Surrogate-model predictions

Q: What does ML-r2SCAN give for N_P with a neighbouring V_P in the -1 charge state in zinc-blende GaP?
A: The long-range migration barrier is 2.62 eV.

Q: What does estimated HSE06 give for the 1NN complex of Sn occupying one Hf site with one F atom in place of a host O atom in ferroelectric orthorhombic HfO2?
A: The pair binding energy at total charge +1 is 0.13 eV.

Q: What does ML-estimated HSE06 give for the nearest-neighbour pair of the S_C substitutional defect and the Mg_Si substitutional defect in 4H-SiC (remark: shallow levels aren't counted)?
A: The +1/0 level, VBM-referenced is 0.34 eV.

Q: What does surrogate r2SCAN give for interstitially diffusing Cu [0] in fluorite CaF2?
A: The activation energy for migration is 1.09 eV.